Estimates, from a fitted model

# ML-estimated Vickers hardness [gigapascals]; ML-estimated highest zone-center phonon frequency [cm⁻¹]; ML-estimated energy of formation [eV/atom]; ML-estimated thermal conductivity [W/(m K)]; ML-estimated Debye temperature θ_D [kelvins]
C₅LaNbTaTiV = 21.0 758 -0.65 13.0 554
Zn₉S₁₄ = 3.42 417 -0.70 2.41 326
Ti₀.₉₁V₀.₀₉C [Fm-3m] = 31.9 671 -0.94 30.7 914
Ag₁.₉₉Rb₀.₀₁Zn₀.₈₈Fe₀.₁₂SnS₄ = 2.09 346 -0.49 0.90 230
Bi12MnCl20 = 0.78 257 -0.90 0.56 142
Mo3B2 = 21.8 631 -0.42 40.5 604
Zr₀.₄₁Ti₀.₅₉ = 2.13 213 -0.04 16.7 309
Ni₀.₁₅Mg₀.₈₅ = 2.27 313 -0.07 56 378
TiZrWC₃ = 27.5 700 -0.75 18.1 674
Nd₂Fe₂Sn₂Ge = 4.51 247 -0.57 2.08 260
Zr₀.₂₉Hf₀.₇₁B₂ = 20.1 822 -1.10 105 751
V0.74Pt0.26 = 7.3 299 -0.39 10.5 411
Lu₃Si₂ = 7.3 322 -0.86 6.6 295
SrSm₂Si₂ = 4.11 282 -0.70 4.56 289
Mg₂Cu₃Si₀.₈₅Ge₀.₁₅ = 6.6 351 -0.24 52 445
Ga₂N = 6.1 552 -0.28 28.2 402
Zr5AgSn3 = 4.60 247 -0.64 6.7 299
Nb₇.₉₃Co₅.₀₇ = 10.1 321 -0.12 12.4 370
Hf₀.₁Ta₀.₉B = 28.7 704 -0.82 49.4 566
IrMoO₄ = 13.4 788 -1.44 9.6 446
FeSb = 4.76 255 -0.08 5.6 315
YSi₂C₂ = 8.0 896 -0.48 30.0 611
BaPrCuSe3 = 2.19 190 -1.79 1.05 218
HClO3 = 1.15 2107 -0.28 1.63 239
Na1.9K0.1Si2O5 = 4.87 1130 -2.86 2.42 511
Er₂IrCu₅B = 6.3 488 -0.39 18.2 285
TmMg₂ = 2.05 246 -0.10 21.4 275